Surrogate-model predictions

When cubic aluminum(110)/cubic nickel monoaluminide (111) is calculated with ML-predicted r2SCAN+rVV10, the work of separation is 3.6 J/m². When hexagonal Zr3Al3C5(0001)/monoclinic lutetium tantalate (010) is calculated with ML-predicted r2SCAN+rVV10 (remark: this method failed a lab check: work of separation), the work of separation is 1.66 J/m². We ran ML-predicted r2SCAN+rVV10 on cubic holmium nitride (100)/tetragonal Bi2OS2(001) and found that its work of separation is 0.65 J/m². When hexagonal LaZn5(0001)/hexagonal lithium phosphide (0001) is calculated with ML-predicted r2SCAN+rVV10 (remark: this method failed a lab check: work of separation), the work of separation is 1.15 J/m². We ran ML-predicted r2SCAN+rVV10 on hexagonal Zr3Al3C5(0001)/tetragonal tantalum phosphide (101) and found that its work of separation is 2.76 J/m². We ran ML-predicted r2SCAN+rVV10 on Fm-3m NbC(100) on P42/mnm IrO2(110) and found that its work of separation is 2.52 J/m². When titanium aluminide (101)/Ta-terminated tantalum nitride (0001) (ε-TaN structure) is calculated with ML-predicted r2SCAN+rVV10 (remark: this method has passed no lab check, and failed one on pairs that react), the work of separation is 4.94 J/m². We ran ML-predicted r2SCAN+rVV10 on hexagonal Ru7B3(10-10)/orthorhombic Pd2B(010) and found that its work of separation is 4.08 J/m². When hexagonal zirconium(10-10)/orthorhombic gadolinium aluminate (100) is calculated with ML-predicted r2SCAN+rVV10 (remark: this method failed a lab check: work of separation), the work of separation is 2.44 J/m². We ran ML-predicted r2SCAN+rVV10 on hexagonal Ti2GaC(10-10)/orthorhombic Na2PtO2(001) (remark: this method failed a lab check: work of separation) and found that its work of separation is 1.91 J/m². When P63/mmc Zr2InN(0001) on Imma Ca3GeO(110) is calculated with ML-predicted r2SCAN+rVV10 (remark: this method failed a lab check: work of separation), the work of separation is 1.89 J/m². We ran ML-predicted r2SCAN+rVV10 on hexagonal LaZn5(10-10)/tetragonal dicobalt boride (101) and found that its work of separation is 3.4 J/m². We ran ML-predicted r2SCAN+rVV10 on cubic zinc sulfide (100)/orthorhombic antimony trisulfide (100) and found that its work of separation is 0.36 J/m². When rhombohedral calcium cyanamide (01-12)/tetragonal palladium sulfide (101) is calculated with ML-predicted r2SCAN+rVV10, the work of separation is 0.99 J/m². When cubic barium stannate (100)/tetragonal Ba4As2O(001) is calculated with ML-predicted r2SCAN+rVV10, the work of separation is 1.67 J/m². We ran ML-predicted r2SCAN+rVV10 on cubic cobalt aluminide (110)/hexagonal cadmium selenide (11-20) (remark: this method failed a lab check: work of separation) and found that its work of separation is 1.32 J/m².